Machine-learning estimates, not calculations

## 4H-SiC, extra Ni atom between lattice sites in the first coordination shell of a single B atom replacing Si
ML-estimated HSE06 results
binding energy associated with B_Si(-1) + Ni_i(0) → B_Si–Ni_i(-1): 0.74 eV

## monoclinic HfO2, Y at a site normally held by Hf with In on the Hf sublattice as its nearest neighbour
surrogate HSE06 results
binding energy (positive if they attract) (In_Hf(0) + Y_Hf(0) → In_Hf–Y_Hf(0)): 1.06 eV